Surrogate-model predictions

Q: What does ML-estimated r²SCAN+rVV10 give for LiTl(110)/iron(110)?
A: The work of interfacial separation is 2.26 J/m2.

Task: estimate the ML-estimated r²SCAN+rVV10 result for ruthenium(0001) on lanthanum gallate (120) (remark: this method failed a lab check: a work of adhesion's change between two substrates).
Answer: work of separation (WoS) 1.71 J/m2

Task: estimate the ML-estimated r²SCAN+rVV10 result for ScPt(110)/RbHoSe2(10-14) (remark: this method failed a lab check: work of separation).
Answer: work of interfacial separation 1.06 J/m2

Task: estimate the ML-estimated r²SCAN+rVV10 result for NdZn(110)/Na2PtO2(010) (remark: this method failed a lab check: work of separation).
Answer: work of interfacial separation 1.49 J/m2